compound & functional & remark & predicted optical band gap E_g from the Tauc plot [eV] \\
\hline
amorphous 94ZrO2-6GeO2 (mol%) & ML-r²SCAN with HSE06's shift & a learned potential made the glass; this method failed a lab check & 5.07 \\
a-Ga29Sn14Te57 & ML-r²SCAN with HSE06's shift & a learned potential made the glass; this method failed a lab check & 0.76 \\